Output of a DFT surrogate for known or invented materials (not first-principles results).

At the ML-r²SCAN level, LiBe4P3 in R-3m shows a r2SCAN gap without the coupling of 1.04 eV.